# ML estimates

Within ML-r2SCAN+rVV10, monoclinic Bi2O3(010) on tetragonal BiOBr(001) (remark: this method failed a lab check) is found to have an interfacial work of separation of 0.24 J m-2.
Within ML-r2SCAN+rVV10, cubic YN(100) on tetragonal MoSi2(001) (remark: this method failed a lab check) is found to have an interfacial work of separation of 1.81 J m-2.